These calculated values have been blurred a little, so none is exact

crystal  symmetry  system  theory  result
monoclinic HfO2  P21/c  Si on Hf's site next to a vacancy of O  approximate HSE06  location of ε(-1/-2) above the valence band edge 4.97 eV
monoclinic ZrO2  -  Ca substituting for Zr adjacent to C occupying one O site  approximate HSE06  binding energy (positive if they attract) (C_O(0) + Ca_Zr(-2) → C_O–Ca_Zr(-2)) 0.53 eV